Learned estimates of DFT results (not first-principles results)

ML-DFT (r2SCAN) gives CaPdZn (Pnma) a modulus of rigidity (G) of 24.9 GPa.